Formula, Space group, System, Theory, Remark, Result
Ra3ZrO5, Amm2, (010) surface, ML-r2SCAN, -, surface formation energy 0.63 J m⁻²
Ac₃LaSi₄Te₁₂, #13, -, ML-r2SCAN, without LO-TO splitting, highest phonon wavenumber at q = 0 (without LO–TO splitting) 463 cm-1